Learned estimates of DFT results for materials that may not exist:

We ran ML-r2SCAN meta-GGA on CoMn₃Mo₂₄Nb₈ (P1̄) and found that its resistivity–mean free path product along the worst axis is 18 ×10⁻¹⁶ Ω m². When BCa₂O₆Ta (P2₁/c) (300 K) is calculated with ML-r2SCAN meta-GGA, the four-phonon percentage of the total scattering rate of heat-carrying phonons is 7. We ran ML-r2SCAN meta-GGA on Y4Ag15Sb (P4/mmm) and found that its smallest eigenvalue of the unscreened plasma frequency tensor is 2.9 eV. When P4₂/nmc HfO₂ (101) with a Pnma K₂SO₄ (100) overlayer is calculated with ML-r2SCAN+rVV10, the interface dipole potential is -2.0 eV.